Output of a DFT surrogate for real and hypothetical materials:

With ML-r2SCAN+U, we obtain for SrMnBRuO6 in R-3, #148 (at 300 K) a percent of heat-carrying phonon scattering due to four-phonon processes of 6.2.
With ML-r2SCAN+rVV10, we obtain for In4Si5Hg3Se9S8 in Cm, #8 (at 300 K) a percent of heat-carrying phonon scattering due to four-phonon processes of 22.4.
Calculations on Zn2O(PO4) in C2/c, #15 (at 300 K) with ML-r2SCAN+U yield a percent of heat-carrying phonon scattering due to four-phonon processes of 24.8.
With ML-r2SCAN, we obtain for SmSiPO6 in P6_3mc, #186 (at 300 K) a percent of heat-carrying phonon scattering due to four-phonon processes of 3.55.
With ML-r2SCAN, we obtain for AgPaVS4 in Imma, #74 (at 300 K) a percent of heat-carrying phonon scattering due to four-phonon processes of 11.4.
With ML-r2SCAN+rVV10, we obtain for Be2MnTe3 in Cmc2_1, #36 (at 300 K) a percent of heat-carrying phonon scattering due to four-phonon processes of 10.8.
Calculations on B2O3 in R-3c (at 300 K) with ML-r2SCAN yield a percent of heat-carrying phonon scattering due to four-phonon processes of 20.1.
Calculations on BaSnMn2O6 in Cmcm, #63 (at 300 K) with ML-r2SCAN yield a percent of heat-carrying phonon scattering due to four-phonon processes of 7.0.
With ML-r2SCAN, we obtain for Mg2Si2Sb3P in C2, #5 (at 300 K) a percent of heat-carrying phonon scattering due to four-phonon processes of 10.3.
With ML-r2SCAN+rVV10, we obtain for Ba6TeSe4S in Cmm2 (at 300 K) a percent of heat-carrying phonon scattering due to four-phonon processes of 9.7.
With ML-r2SCAN, we obtain for La2SeTeF2 in P4mm, #99 (at 300 K) a percent of heat-carrying phonon scattering due to four-phonon processes of 6.9.
With ML-r2SCAN, we obtain for KMgH3 in P63/mmc (at 300 K) a percent of heat-carrying phonon scattering due to four-phonon processes of 8.0.